Provenance: each value below was estimated by a machine-learned model emulating the named method, and none was calculated or measured. Some random noise has been added.

Note on the 1NN complex of an interstitial Sc atom with N on the O sublattice in BeO: neutral complex binding energy with ML-predicted HSE06 is 7.2 eV.
The entry for one S atom in an interstitial position paired with the Ta interstitial at nearest-neighbour distance in SiGe (F-43m) records the ML-predicted HSE06 neutral-pair binding energy as 0.62 eV.
Evaluating the pair binding energy for the nearest-neighbour pair of the S_Ge substitutional defect and F on the Ge sublattice in SiGe, ordered as zinc blende (the real alloy is random) (remark: all defects neutral) with ML-predicted HSE06 gives 1.8 eV.
Density functional theory with ML-predicted r2SCAN puts the segregation energy (dopant energy at the best interface site minus that inside the semiconductor) for one S atom in place of a host Si atom in the interfacial region of Na/Si(001) (remark: an idealized interface) at -2.8 eV.
Note on the vanadium interstitial at the interface of Si(110) with an overlayer of Zr5Te4 (remark: an idealized interface): segregation energy per dopant atom with ML-predicted r2SCAN is -3.34 eV.
For interstitial Ti at the Zn/SiGe(001) interface (remark: an idealized interface), the interfacial dopant segregation energy at the ML-predicted r2SCAN level of theory is -1.57 eV.
This section concerns silicon containing the S_i defect attached to a dopant-vacancy complex of composition Be3V (remark: all defects neutral), whose interstitial trapping energy in ML-predicted HSE06 is 5.54 eV.
With exchange and correlation described by ML-predicted HSE06, the attachment energy (one extra neutral interstitial joining a neutral cluster, positive if bound) for the vacancy-centred Zn4V cluster in Ge after capturing an interstitial Mn atom is 2.20 eV.
Q: What is the ML-predicted HSE06 pair binding strength (energy by which the neutral pair lies below its separate neutral constituents) for Pt on the Ge sublattice directly beside the Pt-on-Ge substitution in Ge (Fd-3m)? A: about 0.2 eV.
The work of separation obtained with ML-predicted r2SCAN+rVV10 for Au(111) on KCl(001) (rock salt structure) with Ti at 0.19 monolayer coverage between them (remark: this method failed a lab check: a work of adhesion's change between two substrates) is 0.56 J/m2.
For W(110) on B-ended CuAl2-type W2B(001) with Cl impurities at 3.2e14 cm⁻² between them (remark: this method has passed no lab check, and failed one on pairs that react), ML-predicted r2SCAN+rVV10 gives the relaxed adhesion energy (work per area to split the interface, minimized over which surface keeps the impurity) as about 1.42 J/m2.
Applied to the first-neighbour pair formed by the V_Si defect and Ag on the Ge sublattice in SiGe, ML-predicted HSE06 gives the binding energy (separated minus paired, all defects neutral) as about 2.0 eV.
